Surrogate-model predictions

Crystal	Space group	System	Theory	Remark	Result
ferroelectric orthorhombic HfO₂	-	vacancy–Nb complex (VO–NbHf)	ML-HSE06	shallow levels aren't counted	(2+/1+) charge transition level above the VBM 3.59 eV
zinc-blende SiC	-	vanadium-for-Si substitution paired with a K-for-C substitution	ML-HSE06	shallow levels aren't counted	(3+/2+) charge transition level above the VBM 0.21 eV
diamond cubic Si	Fd-3m	Sn on Si's site next to interstitial Be	ML-estimated HSE06	shallow levels aren't counted	(2+/0) charge transition level above the VBM 0.47 eV
anatase TiO2	I41/amd	As on O's site next to Zn on Ti's site	ML-estimated HSE06	shallow levels aren't counted	(1-/3-) charge transition level above the VBM 2.8 eV
2H-AlN	-	Ge–Ag complex (GeAl–AgAl)	ML-predicted HSE06	shallow levels aren't counted	acceptor ionization energy (0/1-) 1.78 eV
theta-Al₂O₃	C2/m	Li–Hf complex (Liᵢ–Hf(Al))	ML-predicted HSE06	shallow levels aren't counted	(0/2-) charge transition level above the VBM 6.55 eV
β-Si₃N₄	-	Li–Li complex (Liᵢ–Liᵢ)	ML-predicted HSE06	shallow levels aren't counted	(2+/0) charge transition level above the VBM 3.56 eV
ZrHfO₄	Pc	Fe–Sc complex (Feᵢ–Sc(Hf)), alloy with ordered site occupancy	ML-HSE06	shallow levels aren't counted	(3+/2+) charge transition level above the VBM 1.2 eV
ZrSiO4	I41/amd	C on Zr's site next to interstitial vanadium (V, which isn't a vacancy)	estimated HSE06	shallow levels aren't counted	(2+/1+) charge transition level above the VBM 3.02 eV
wurtzite GaN	-	P–Mn complex (PN–MnGa)	estimated HSE06	shallow levels aren't counted	acceptor ionization energy (0/1-) 2.12 eV
α-quartz SiO₂	P3₂21	C–vacancy complex (Cᵢ–V(Si))	ML-HSE06	shallow levels aren't counted	(3-/4-) charge transition level above the VBM 7.06 eV
alpha-quartz GeO₂	P3₁21	Li–P complex (Liᵢ–P(Ge))	ML-predicted HSE06	shallow levels aren't counted	(2+/0) charge transition level above the VBM 3.81 eV
wurtzite ZnO	P63mc	Cl on O's site next to interstitial Fe	ML-predicted HSE06	shallow levels aren't counted	(3+/2+) charge transition level above the VBM 0.76 eV
periclase (MgO)	-	Sn–In complex (SnMg–InMg)	ML-estimated HSE06	shallow levels aren't counted	(1+/0) charge transition level above the VBM 5.87 eV
bixbyite In₂O₃	-	Na–Mo complex (Naᵢ–Mo(In))	ML-estimated HSE06	shallow levels aren't counted	(4+/3+) charge transition level above the VBM 1.25 eV
wurtzite BeO	-	Cr–vacancy complex (Crᵢ–V(O))	estimated HSE06	shallow levels aren't counted	(5+/4+) charge transition level above the VBM 1.05 eV
m-ZrO₂	-	Ti–Fe complex (TiZr–FeZr)	surrogate HSE06	shallow levels aren't counted	(3+/2+) charge transition level above the VBM 0.11 eV
cubic CaF₂	-	Sr–La complex (SrCa–LaCa)	ML-estimated HSE06	shallow levels aren't counted	(2+/1+) charge transition level above the VBM 0.39 eV
2H-WS2	P63/mmc	Zr on W's site next to interstitial H	estimated HSE06	shallow levels aren't counted	acceptor ionization energy (0/1-) 0.02 eV